These calculated values have been blurred a little, so none is exact

When Si on Hf's site next to a vacancy of Hf in monoclinic HfO2 in P21/c is calculated with approximate HSE (remark: Si_Hf–v_Hf(-4) may not be converged; Si_Hf–v_Hf can rearrange into a lower defect), the (-3/-4) level relative to the valence band maximum is 1.29 eV.